Surrogate-model predictions for real and hypothetical materials (not calculations).

compound; symmetry; theory; least unscreened plasma energy over polarisations [eV]
LaOPSi; No. 129; ML-DFT-r2SCAN; 0.28
Ni8Si2Zn; No. 71; ML-DFT-r2SCAN; 3.07
LaMn4Rh4Y; No. 123; ML-DFT-r2SCAN; 2.24
Ag4Pt3Ru3Si6Zn8; No. 11; ML-DFT-r2SCAN; 2.05
Al2GaTi5; No. 139; ML-DFT-r2SCAN; 2.66
AsCCrNb; No. 187; ML-DFT-r2SCAN; 2.41
BGeLaTi3; No. 63; ML-DFT-r2SCAN; 1.72
Ag3Al3PtSi18Tl; No. 65; ML-DFT-r2SCAN; 1.09
LaNi4Sr; No. 216; ML-DFT-r2SCAN; 3.10
Na4NiPd; No. 123; ML-DFT-r2SCAN; 2.76
AuS2Sb2; No. 11; ML-r2SCAN+rVV10; 0.63
AlAu2Ge2Sc7; No. 139; ML-DFT-r2SCAN; 1.09